Neural-network predictions for materials that may not exist (not simulated directly)

When Cl2 O7 Pr2 Ta2 (C2/m) is calculated with ML-DFT-HSE06, the high-frequency relative permittivity is 4.28. We ran ML-DD-RSH-CAM on N on S's site in Rb2S2 (P-62m) (remark: further charges may be stable) and found that its (0/+1) level relative to the valence band maximum is 2.11 eV.